Surrogate-model predictions

Ccce AuSn4(001) with a P63/mmc VP(10-10) overlayer | estimated r²SCAN+rVV10 | W_sep 1.28 J/m^2
Fm-3m Pd(100) on Cmcm KCuO2(010) | estimated r²SCAN+rVV10 (remark: this method failed a lab check: work of separation) | W_sep 0.35 J/m^2